# Approximate values from a learned model for real and hypothetical materials (not calculations)

| crystal | method | remark | static dielectric constant |
|---|---|---|---|
| amorphous 44B2O3-28.4Ta2O5-13.8BaO-13.8SrO (mol%) | ML-DFT (r2SCAN) | a learned potential made the glass | 10 |
| amorphous Si48Al26Y26 oxynitride with 18% N | ML-DFT (r2SCAN) | a learned potential made the glass | 10 |